The numbers that follow are not calculations or measurements: all are machine-learned estimates of what the specified method would give. Some random noise has been added.

For substitutional tellurium on the Ge site located at the Ge(110)/ScSi boundary (remark: an idealized interface), we find the ML-estimated DFT (r2SCAN) best-site segregation energy (interface minus semiconductor interior) to be -2.7 eV.
ML-estimated DFT (r2SCAN) | an interstitial oxygen atom at the interface that Si(100) forms with Y₅Sn₃ (relaxed from COD 1527516) (remark: an idealized interface) | best-site segregation energy (interface minus semiconductor interior) | -0.8 eV
For the segregation energy (best interface site versus semiconductor bulk, negative values favour pile-up) for substitutional nitrogen placed at the Mo-on-SiGe(100) interface (remark: an idealized interface), the ML-estimated DFT (r2SCAN) value is -2.9 eV.
[ML-estimated DFT (r2SCAN)] The bulk-to-interface segregation energy for the Li (bcc)/Si(111) heterointerface hosting the niobium interstitial (remark: an idealized interface) is -0.5 eV.
For arsenic on the Si sublattice placed at the NbCr₂-on-Si(100) interface (remark: an idealized interface), ML-estimated DFT (r2SCAN) gives the dopant segregation energy (best interface site relative to the semiconductor interior, negative if the interface is preferred) as -0.79 eV.
The segregation energy (best interface site versus semiconductor bulk, negative values favour pile-up) obtained with ML-estimated DFT (r2SCAN) for an interstitial cobalt atom placed at the Ga (α-gallium)-on-SiGe(110) interface (remark: an idealized interface) is about -2.8 eV.
For one indium atom in place of a host Ge atom located at the Ge(100)/NiSi boundary (remark: an idealized interface), ML-estimated DFT (r2SCAN) gives the dopant segregation energy as -1.1 eV.
Result for the arsenic-on-Si substitution at the interface of Zn on Si(111) (remark: an idealized interface), ML-estimated DFT (r2SCAN) level, segregation energy per dopant atom: -1.2 eV.
For an extra niobium atom between lattice sites at the buried interface of Ti₃Pt₅-covered Si(110) (remark: an idealized interface), the ML-estimated DFT (r2SCAN) segregation energy (negative when the best interface site is more stable than a site inside the semiconductor) is -2.49 eV.
Q: What is the ML-estimated DFT (r2SCAN) dopant segregation energy (best interface site relative to the semiconductor interior, negative if the interface is preferred) for substitutional magnesium at the buried interface of Ga₂O₃-covered Ge(100) (remark: an idealized interface; a learned potential made the glass)? A: -3.05 eV.
The ML-estimated DFT (r2SCAN) result for the segregation energy (negative when the best interface site is more stable than a site inside the semiconductor) of indium on the Si sublattice at the junction of Na and Si(100) (remark: an idealized interface) is about -1.9 eV.
For nitrogen on a host lattice site at the interface of BaSi on Si(100) (remark: an idealized interface), the dopant segregation energy (positive if the dopant prefers the semiconductor interior to every interface site) at the ML-estimated DFT (r2SCAN) level of theory is about -2.30 eV.
Modelling a single lithium interstitial where BaGe meets Si(111) (remark: an idealized interface) with ML-estimated DFT (r2SCAN), one finds that the segregation energy (minimum dopant energy over interface sites minus its energy within the semiconductor) is about -0.5 eV.
Estimated interfacial dopant segregation energy for the NiSi (MnP type)/Ge(110) heterointerface hosting the platinum interstitial (remark: an idealized interface) (ML-estimated DFT (r2SCAN)): -2.0 eV.
With exchange and correlation described by ML-estimated DFT (r2SCAN), the segregation energy (energy change on moving the dopant from inside the semiconductor to its most stable interface site) for an interface between RhSn₂ and Si(111) containing gallium on a host lattice site (remark: an idealized interface) is -1.0 eV.
Question: For the EuSi₂ (ThSi2 type)/SiGe(100) interface with indium occupying one Si site (remark: an idealized interface), what is the segregation energy (negative when the best interface site is more stable than a site inside the semiconductor) in ML-estimated DFT (r2SCAN)? Answer: about -0.78 eV.
